Furthermore, CMo exhibits an ML-estimated stiffness coefficient C12 of 347 gigapascals. Furthermore, Al1.02Fe0.7506Pt0.0834Cu0.146 exhibits an ML-estimated stiffness coefficient C12 of 111 gigapascals.